Estimated by a model fitted to DFT

Compound  Theory  Separation work [J/m^2]
tetragonal Nb4N5(100)/hexagonal ScTe(10-10)  surrogate r2SCAN+rVV10  1.1
I-42d AgAlSe2(101) on P4/nmm AcOCl(001)  surrogate r2SCAN+rVV10  0.4
R-3m Ti5Al2C3(0001) on Fm-3m ZrB12(111)  surrogate r2SCAN+rVV10  8.3
B2 ErMg(110)/tetragonal Cr5B3(101)  surrogate r2SCAN+rVV10  3.8